Compound & Symmetry & System & Functional & Remark & Result \\
\hline
orthorhombic CaGeCo & Cmcm & (010)-oriented surface & an ML model of the study of adsorption in HSE06+D4 (starting from r²SCAN's structures) & - & adsorption energy of H by HSE06+D4 -0.26 eV \\
glassy Te$_{63}$Ga$_{17}$Sb$_{11}$Ge$_{9}$ & - & - & an ML model of a learned potential & - & density 5.47 g/cm³ \\
hexagonal zirconium (Zr) & P6$_{3}$/mmc & dilute Ti solute & ML-r2SCAN meta-GGA & - & heat of solution from its element 0.26 eV \\
trigonal HfNiS$_{3}$ & P-31c & (0001)-oriented surface, from the bulk band edges & ML-HSE06 hybrid DFT & - & ionization energy 6.62 eV \\
LiAuF4 & I4/mcm & - & ML-r2SCAN meta-GGA & - & electronic permittivity 2.68 \\
orthorhombic Cd$_{2}$SnSe$_{2}$S & Imm2 & (010)-oriented surface & ML-r²SCAN+rVV10 & - & surface energy 0.39 J/m2 \\
cubic tripotassium phosphate (K$_{3}$PO$_{4}$) & P2$_{1}$3 & - & ML-r2SCAN meta-GGA & - & bulk modulus 37.2 GPa \\
monoclinic Mn$_{2}$Te$_{3}$S & Pm & - & ML-r²SCAN+rVV10 & - & formation energy -0.48 eV/atom \\
orthorhombic PdY$_{2}$Se & Cmcm & neutral missing selenium atom, under selenium-rich conditions & ML-r²SCAN+rVV10 & - & formation energy 4.69 eV \\
Rb2CsScF6 & C2 & - & ML-r2SCAN meta-GGA & - & hole mass 21.7 m_e \\
triclinic Mg$_{7}$Sr$_{3}$TeS$_{12}$ & P-1 & absolute temperature 300 K & ML-r2SCAN meta-GGA & - & isotopically pure lattice thermal conductivity 1.67 W/(m K) \\
glassy Y$_{2}$O$_{3}$-WO$_{3}$ (47.1 mol% Y$_{2}$O$_{3}$, balance WO$_{3}$) & - & - & ML-r²SCAN with HSE06's shift & a learned potential made the glass; this method failed a lab check & predicted Tauc gap 4.35 eV \\